Properties predicted by machine learning for known or invented materials.

amorphous Sb15S46Se39 | an ML model of a learned potential | volumetric mass density: 3.65 g/cc
a-GaSb (atomic ratio Ga:Sb = 51:49) | an ML model of a learned potential | volumetric mass density: 5.24 g/cc
a-GeSiSbSeS (atomic ratio Ge:Si:Sb:Se:S = 16:18:8:35:23) | an ML model of a learned potential | volumetric mass density: 3.40 g/cc
a-Mg$_{31.6}$Si$_{12.3}$O$_{56.1}$ | an ML model of a learned potential | volumetric mass density: 2.82 g/cc
a-AsTeS (atomic ratio As:Te:S = 21:72:7) | an ML model of a learned potential | volumetric mass density: 5.45 g/cc
amorphous Al50Si32Y18 oxide | an ML model of a learned potential | volumetric mass density: 3.13 g/cc
a-MgGeSbSe (atomic ratio Mg:Ge:Sb:Se = 20:16:23:41) | an ML model of a learned potential | volumetric mass density: 4.66 g/cc
a-GeSiSbSe (atomic ratio Ge:Si:Sb:Se = 13:34:18:35) | an ML model of a learned potential | volumetric mass density: 4.21 g/cc
a-Si–Zn–O–N (35.7 at.% Si, 1.9 at.% Zn, 40.6 at.% O and 21.8 at.% N) | an ML model of a learned potential | volumetric mass density: 2.63 g/cc
a-AsTeS (atomic ratio As:Te:S = 10:7:83) | an ML model of a learned potential | volumetric mass density: 2.56 g/cc
a-Si–Al–Ti–O–N (15.7 at.% Si, 13.4 at.% Al, 10.2 at.% Ti, 38.2 at.% O and 22.5 at.% N) | an ML model of a learned potential | volumetric mass density: 3.13 g/cc
a-Si$_{18.6}$Sc$_{14.5}$Mg$_{4.1}$O$_{62.9}$ | an ML model of a learned potential | volumetric mass density: 2.90 g/cc